A fitted model's guesses for materials that may not exist:

1. film of cubic cadmium selenide (110) on cubic gallium antimonide (100): ML-r²SCAN+rVV10 with HSE06 band edges valence band lineup (CdSe measured from GaSb) -1.3 eV
2. monolayer zirconium nitride chloride/rhodium ditelluride interface: ML-r²SCAN+rVV10 with HSE06 band edges (remark: this method failed a lab check) electron barrier height 0.5 eV
3. YRhGaSb₃ (space group P4/nmm, No. 129), (100) face: ML-DFT-r2SCAN E_surf 0.7 J/m^2
4. K4CaO3 (space group Cc): ML-DFT-r2SCAN m_h 13 m₀
5. K₂Cu₃N₄O₁₂F₄ (space group P2₁/c, No. 14): ML-DFT-r2SCAN K_0 23 GPa
6. AlPo (space group P6₃/mmc, No. 194): ML-r²SCAN, quasi-harmonic to first order direction-averaged linear expansion coefficient α_L(300 K) computed with the r2SCAN functional 11 ppm/K
7. monoclinic bismuth scandate, Zr dopant on a Sc site (Zr(Sc)): ML-r²SCAN with HSE06 band edges (remark: further charges may be stable) (+1/0) level relative to the valence band maximum 3.4 eV
8. Pt2Ge on ZnO(10-10): ML-r²SCAN with HSE06 band edges (remark: this method failed a lab check) electron barrier height 0.1 eV
9. CaMnTe₂ (space group R-3m, No. 166): ML-G0W0 with spin-orbit coupling estimated energy band gap 1.9 eV
10. lead(111) on diamond-type carbon(110): ML-r²SCAN+rVV10 (remark: this method failed a lab check) work of separation W_sep 2.0 J/m^2
11. Ba₄CePu₃O₁₂ (space group Im-3m, No. 229), Pu monovacancy (V(Pu)): ML-r²SCAN with HSE06 band edges (remark: further charges may be stable) (0/-1) level relative to the valence band maximum 0.8 eV
12. Na₈VRe₂PN₂O₁₃ (space group P-1, No. 2): ML-DFT-r2SCAN mean κ_lat at 300 K with no phonon–isotope scattering (r2SCAN phonon BTE) 1.2 W/m-K
13. Ag2MgSnS4 (space group P-4), Sn and Ag on each other's sites, charge: 0: ML-r²SCAN+rVV10 defect formation energy E_form of a closely spaced antisite pair 1.8 eV
14. non-crystalline Sb₀.₁Te₀.₈₃Se₀.₀₇: ML-r²SCAN+rVV10 (remark: a learned potential made the glass) elastic modulus (E) 20 GPa
15. non-crystalline SiAlOxNy (Si:Al = 90:10, O:N = 81:19): ML-DFT-HSE06 (remark: a learned potential made the glass) estimated E_g including tail states 5.1 eV
16. Sr₂GaNbO₆ (space group Fm-3m, No. 225), (311) face: ML-DFT-r2SCAN E_vac − E_VBM 5.4 eV
17. ordered Na₀.₅Li₂.₅BO₃ (space group C2/c, No. 15): ML-DFT-HSE06 estimated energy band gap 6.4 eV
18. HgZnTe (Hg content 37.5%)/AlAsSb (Sb content 93.75%) heterojunction, strained to InAs (001): ML-HSE06+SOC (remark: this method failed a lab check) valence band lineup (Hg₀.₃₇₅Zn₀.₆₂₅Te measured from AlAs₀.₀₆₂₅Sb₀.₉₃₇₅) 0.0 eV
19. strontium stannate/Ba₀.₅Sr₀.₅ZrO₃ heterojunction, strained to SrZrO₃ (001): an ML model of a dielectric-dependent hybrid+SOC (remark: this method failed a lab check) conduction band lineup (Ba₀.₅Sr₀.₅ZrO₃ measured from SrSnO₃) 1.7 eV
20. Sr18NiGe6Au2O36 (space group Fmmm): ML-DFT-r2SCAN (remark: without LO-TO splitting) highest phonon wavenumber at q = 0 (without LO–TO splitting) 787 1/cm
21. BL Ta₃IrS₈: ML-r²SCAN+rVV10 (remark: this method failed a lab check) ideal work of separation 0.34 J/m^2
22. CdSe/In0.125Al0.875P0.1875Sb0.8125 on GaAs0.125Sb0.875(110): ML-HSE06+SOC (remark: this method failed a lab check) valence band lineup (CdSe measured from In₀.₁₂₅Al₀.₈₇₅P₀.₁₈₇₅Sb₀.₈₁₂₅) -1.1 eV
23. Ca₅RhAu₄ (space group P4/mmm, No. 123): ML-DFT-r2SCAN modulus of elasticity in shear 24 GPa
24. amorphous Ge49As7Te44: ML-r²SCAN+D3 (remark: a learned potential made the glass) formation energy 0.1 eV/atom